| formula | space group | theory | result |
|---|---|---|---|
| Ba₆Si₅Sb | P2₁/m | ML-DFT (r2SCAN) | cohesive energy of the solid 3.87 eV per atom |
| Y₁₁Pt₄Al₉ | Cmmm | ML-DFT (r2SCAN) | cohesive energy of the solid 4.96 eV per atom |
| Rb2AcSbTe4 | P2/m | ML-r²SCAN+rVV10 | stiffness coefficient c44 18.1 GPa |
| Cd3ZnF8 | R-3m | ML-r²SCAN+rVV10 shifted to the HSE06 gap | Abbe no. 67 |